Output of a DFT surrogate for possibly hypothetical materials:

ML-r²SCAN run on rhombohedral LaIn2CrS6 in R3, no. 146 finished: transverse acoustic velocity = 2.42 km s⁻¹
ML-r²SCAN run on tetragonal Ru5AgSb in P4/mmm, no. 123 finished: transverse acoustic velocity = 2.67 km s⁻¹
ML-r²SCAN run on hexagonal CuNi4GaC2 in P-6m2, no. 187 finished: transverse acoustic velocity = 3.06 km s⁻¹
ML-r²SCAN run on orthorhombic DyCo2SiC in Cmcm, no. 63 finished: transverse acoustic velocity = 3.47 km s⁻¹
ML-r²SCAN run on monoclinic NdNb10Fe2Ru8 in C2/m, no. 12 finished: transverse acoustic velocity = 2.65 km s⁻¹
ML-r2SCAN+rVV10 run on monoclinic V16Mo16O87Te in Cm, no. 8 finished: transverse acoustic velocity = 2.86 km s⁻¹
ML-r²SCAN run on Zn5Sn2 in R-3m finished: transverse acoustic velocity = 1.53 km s⁻¹
ML-r2SCAN+U run on Ni2SiO4 in Pnma finished: transverse acoustic velocity = 4.04 km s⁻¹
ML-r²SCAN run on LaRhIn2 in Cmcm finished: transverse acoustic velocity = 1.78 km s⁻¹
ML-r²SCAN run on monoclinic Ag5GaZn6 in C2/m, no. 12 finished: transverse acoustic velocity = 1.72 km s⁻¹
ML-r²SCAN run on monoclinic MnAl2Ga2FeSi4 in C2/m, no. 12 finished: transverse acoustic velocity = 4.09 km s⁻¹
ML-r²SCAN run on tetragonal CaMg6Ga2 in P4/mmm, no. 123 finished: transverse acoustic velocity = 3.04 km s⁻¹